1. CaYV2O6 (Pm, no. 6): ML-r2SCAN+U electron effective mass m* 2.39 mₑ
2. Tl2NaMoCl6 (Fm-3m, no. 225): ML-r2SCAN+U+rVV10 electron effective mass m* 0.81 mₑ
3. TlB2H13C18O (R3m, no. 160): ML-r2SCAN+rVV10 electron effective mass m* 1.22 mₑ
4. La2TbTiO6 (P-62m): ML-r2SCAN+U electron effective mass m* 2.25 mₑ
5. CsNaZnH4 (P21/m, no. 11): ML-DFT-r2SCAN electron effective mass m* 0.69 mₑ
6. AuGaZrO4 (C2/m, no. 12): ML-r2SCAN+rVV10 electron effective mass m* 0.64 mₑ
7. Ba3CaRu2O9 (P-3m1, no. 164): ML-DFT-r2SCAN electron effective mass m* 2.13 mₑ
8. ScHfWO6 (P42nm): ML-r2SCAN+U electron effective mass m* 3.3 mₑ
9. KTl2SbBr6 (R3, no. 146): ML-r2SCAN+rVV10 electron effective mass m* 1.41 mₑ
10. In(NH3)2F3 (C2/m, no. 12): ML-r2SCAN+rVV10 electron effective mass m* 0.51 mₑ
11. LaMn2In2F12 (C2/c, no. 15): ML-r2SCAN+U electron effective mass m* 0.64 mₑ
12. SrPuI6 (P-31m, no. 162): ML-r2SCAN+U+rVV10 electron effective mass m* 12.6 mₑ